Estimated by a model fitted to DFT

{"compound": "NbIr₃ (100) (Pm3̄m) on top of Bi₂Se₃O₁₀ (100) (C2/c)", "method": "ML-r2SCAN+rVV10", "remark": "this method failed a lab check: work of separation", "work of separation [J/m²]": 3.1}
{"compound": "CaHBr (001) (P4/nmm) on top of GaSb (100) (F4̄3m)", "method": "ML-r2SCAN+rVV10", "work of separation [J/m²]": 0.2}
{"compound": "CaTiO₃ (010) (Pnma) on top of SrWO₄ (001) (I4₁/a)", "method": "ML-r2SCAN+rVV10", "work of separation [J/m²]": 1.4}
{"compound": "NdPt₂ (100) (Fd3̄m) on top of HfW₂ (100) (Fd3̄m)", "method": "ML-r2SCAN+rVV10", "work of separation [J/m²]": 5.2}
{"compound": "ScRh₃ (110) (Pm3̄m) on top of NiAl (110) (Pm3̄m)", "method": "ML-r2SCAN+rVV10", "work of separation [J/m²]": 4.2}
{"compound": "LiGa (100) (Fd3̄m) on top of Ni₃Sn₄ (001) (C2/m)", "method": "ML-r2SCAN+rVV10", "work of separation [J/m²]": 1.6}
{"compound": "I4/mmm In(101) on P63/mmc Tm(10-11)", "method": "ML-r2SCAN+rVV10", "work of separation [J/m²]": 2.3}
{"compound": "Pt₃Si (111̄) (C2/m) on top of TiAl (110) (P4/mmm)", "method": "ML-r2SCAN+rVV10", "work of separation [J/m²]": 4.3}
{"compound": "TaNi₂ (112) (I4/mmm) on top of HgCdTe₂ (001) (P4̄m2) [zincblende (100)]", "method": "ML-r2SCAN+rVV10", "remark": "this method failed a lab check: work of separation", "work of separation [J/m²]": 1.9}
{"compound": "FeNi (100) (P4/mmm) on top of VB₂ (101̄1) (P6/mmm)", "method": "ML-r2SCAN+rVV10", "work of separation [J/m²]": 3.9}
{"compound": "Ni₂In₃ (0001) (P3̄m1) on top of ScB₁₂ (100) (Fm3̄m)", "method": "ML-r2SCAN+rVV10", "work of separation [J/m²]": 2.4}
{"compound": "YGe (111) (Cmcm) on top of Na₂Se (110) (Fm3̄m)", "method": "ML-r2SCAN+rVV10", "remark": "this method failed a lab check: work of separation", "work of separation [J/m²]": 0.9}
{"compound": "FeNi (001) (P4/mmm) on top of BN (110) (F4̄3m)", "method": "ML-r2SCAN+rVV10", "remark": "this method failed a lab check: work of separation", "work of separation [J/m²]": 3.3}
{"compound": "LaMg (100) (Pm3̄m) on top of Ta₂AlC (0001) (P6₃/mmc)", "method": "ML-r2SCAN+rVV10", "work of separation [J/m²]": 2.9}
{"compound": "YF₃ (010) (Pnma) on top of CuAlS₂ (110) (I4̄2d)", "method": "ML-r2SCAN+rVV10", "work of separation [J/m²]": 0.4}
{"compound": "PdGa (100) (P2₁3) on top of FeAl₆ (111) (Cmcm)", "method": "ML-r2SCAN+rVV10", "work of separation [J/m²]": 2.7}
{"compound": "ScGe (010) (Cmcm) on top of InP (110) (F4̄3m)", "method": "ML-r2SCAN+rVV10", "remark": "this method failed a lab check: work of separation", "work of separation [J/m²]": 1.5}
{"compound": "film of Ba (110) on Ta-terminated 211 MAX-structured Ta₂AlC (0001)", "method": "ML-r2SCAN+rVV10", "remark": "this method has passed no lab check, and failed one on pairs that react", "work of separation [J/m²]": 1.9}
{"compound": "Pt (111) (Fm3̄m) on top of IrSi (011) (Pnma)", "method": "ML-r2SCAN+rVV10", "work of separation [J/m²]": 3.5}
{"compound": "AlGaN₂ (100) (Pmc2₁) [wurtzite (11-20)] on top of K₂S (110) (Fm3̄m)", "method": "ML-r2SCAN+rVV10", "work of separation [J/m²]": 0.8}
{"compound": "GaSe (0001) (P6̄m2) on top of HfSiO₄ (101) (I4₁/amd)", "method": "ML-r2SCAN+rVV10", "work of separation [J/m²]": 0.5}
{"compound": "CaF₂ (111) (Fm3̄m) on top of Sr₂PdO₃ (101) (Immm)", "method": "ML-r2SCAN+rVV10", "work of separation [J/m²]": 0.8}
{"compound": "ZrC (100) (Fm3̄m) on top of NbSi₂ (101̄1) (P6₂22)", "method": "ML-r2SCAN+rVV10", "work of separation [J/m²]": 2.5}
{"compound": "ZrSiS (001) (P4/nmm) on top of CrB (010) (Cmcm)", "method": "ML-r2SCAN+rVV10", "work of separation [J/m²]": 2.3}
{"compound": "Cmc21 ZrGeTe4(010) on P4/nmm TmOI(001)", "method": "ML-r2SCAN+rVV10", "work of separation [J/m²]": 0.2}
{"compound": "P6422 TaSi2(10-10) on I4/mmm Sr3Ti2O7(001)", "method": "ML-r2SCAN+rVV10", "remark": "this method failed a lab check: work of separation", "work of separation [J/m²]": 1.9}
{"compound": "I4/mmm Y2BiO2(001) on R-3m RbTmO2(10-11)", "method": "ML-r2SCAN+rVV10", "remark": "this method failed a lab check: work of separation", "work of separation [J/m²]": 0.5}
{"compound": "I4/m Nb5Te4(100) on P63/mmc PdTe(10-10)", "method": "ML-r2SCAN+rVV10", "work of separation [J/m²]": 0.8}
{"compound": "BiTi₈O₇ (010) (Cmmm) on top of RuB₂ (001) (Pmmn)", "method": "ML-r2SCAN+rVV10", "work of separation [J/m²]": 2.9}
{"compound": "NbIr (101) (P4/mmm) on top of AuSn (101̄0) (P6₃/mmc)", "method": "ML-r2SCAN+rVV10", "work of separation [J/m²]": 2.5}
{"compound": "Co (100) (Fm3̄m) on top of GaAs (110) (F4̄3m)", "method": "ML-r2SCAN+rVV10", "remark": "this method failed a lab check: work of separation", "work of separation [J/m²]": 2.4}
{"compound": "Co₂FeAl (110) (Fm3̄m) on top of K₂Te (110) (Fm3̄m)", "method": "ML-r2SCAN+rVV10", "remark": "this method failed a lab check: work of separation", "work of separation [J/m²]": 0.9}